Estimates, from a fitted model

Table. ML-estimated thermal conductivity [W/mK].
K2TePbO6 3.6
Sc3Al5O12 11
Li2In2Bi6Se13 0.53
Ca6Cd2Sb5I28Br7 0.37
AgTa0.9Nb0.1O3 (R-3c) 2.2
Tl0.95Ag0.05Se (I4/mcm) 0.38
CdS0.14Te0.86 1.8
CrFeSi 11
Ta0.92Sb0.5As0.5 6.8
Ca2In5As5 2.7
Li2ZrTeS6 1.5
Zn3O2Br2 2.3
Co5P3Sr 3.6
NdNiSi 7.2
Ag3GeP7 1.6
Ca3Cr2Ti2S10 1.2
SI 1.4
HoNiAs 5.4
BeFe1.98Cr0.02O4 9
ZnLi8SO8 2.2
Cs2Mn2W3O12 1.6
CdIn2Se3I 0.73
TiCoP (F-43m) 14
Ge0.92Nb2.85Zr0.15 11